Surrogate-model predictions for real and hypothetical materials (not calculations)

CoAl(110) in contact with GaN(10−10) (wurtzite structure) was studied in ML-r2SCAN+rVV10 (remark: this method failed a lab check), where its ideal work of separation equals 2.23 J/m².